Surrogate-model predictions

Crystal	Theory	Work of separation [J/m²]
Pm-3m NiAl(110) on Im-3m V(100)	ML-r2SCAN+rVV10	3.65